Estimates, from a fitted model

Quick answer: GeP2S6 has a room-temperature ML-estimated work function of 5.9 electron volts. The room-temperature ML-estimated work function in PdSe₃ is 5.4 electron volts. Yes — the room-temperature ML-estimated electron work function of SiGe₃Pb₃O₈ is 4.04 eV.